Surrogate-model predictions

According to ML-predicted HSE06, a gallium substitutional on oxygen neighboring a zinc substitutional on titanium (Ga_{O}–Zn_{Ti}) in anatase TiO2 (space group I41/amd) has a binding energy (positive if they attract) (between neutral defects) of 4.52 eV.
At the estimated HSE06 level, a lattice vacancy neighboring a copper interstitial defect (V_{Si}–Cu_{i}) in diamond cubic Si (remark: shallow levels aren't counted) shows a transition level above valence band (+1/0) of 0.23 eV.
At the estimated HSE06 level, a silver substitutional on hafnium neighboring a titanium substitutional on hafnium (Ag_{Hf}–Ti_{Hf}) in monoclinic HfO2 (space group P21/c) shows a binding energy (positive if they attract) (Ag_Hf(-1) + Ti_Hf(0) → Ag_Hf–Ti_Hf(-1)) of 0.4 eV.
According to ML-predicted r2SCAN, Pt migration by the interstitial mechanism in InGaZnO4 (space group P2/m) (ordered crystalline, charge 0) has a migration barrier of 1.29 eV.
According to ML-estimated HSE06, a carbon substitutional on nitrogen neighboring an oxygen interstitial defect (C_{N}–O_{i}) in wurtzite GaN (space group P63mc) (remark: shallow levels aren't counted) has a transition level above valence band (+4/+3) of 0.2 eV.
According to ML-HSE06, migration of the Mn_{Ga}–V_{Ga} pair in β-Ga2O3 (q=-3) has a migration barrier of 2.11 eV.
According to ML-predicted HSE06, a tin substitutional on silicon neighboring a chromium interstitial defect (Sn_{Si}–Cr_{i}) in alpha-quartz SiO2 (space group P3221) (remark: shallow levels aren't counted) has a transition level below conduction band (0/-1) of 1.08 eV.
At the ML-predicted HSE06 level, a chlorine substitutional on carbon neighboring a scandium substitutional on silicon (Cl_{C}–Sc_{Si}) in 4H-SiC shows a binding energy (positive if they attract) (Cl_C(+2) + Sc_Si(-1) → Cl_C–Sc_Si(+1)) of 1.81 eV.
At the ML-estimated HSE06 level, a copper substitutional on hafnium neighboring an indium substitutional on hafnium (Cu_{Hf}–In_{Hf}) in ordered Hf0.5Zr0.5O2 (space group Pc) (an ordered alloy) (remark: shallow levels aren't counted) shows a transition level above valence band (+1/0) of 0.53 eV.
At the estimated r2SCAN level, N migration by the interstitial mechanism in SrTiO3 (space group I4/mcm) (tetragonal, charge +1) shows a migration barrier of 1.16 eV.
At the surrogate HSE06 level, a sodium substitutional on copper neighboring a manganese interstitial defect (Na_{Cu}–Mn_{i}) in Cu2O (space group Pn-3m) shows a binding energy (positive if they attract) (Fermi level at mid-gap) of 0.25 eV.
According to estimated HSE06, a carbon substitutional on aluminum neighboring a copper interstitial defect (C_{Al}–Cu_{i}) in α-Al2O3 (space group R-3c) (remark: shallow levels aren't counted) has a transition level above valence band (0/-2) of 5.49 eV.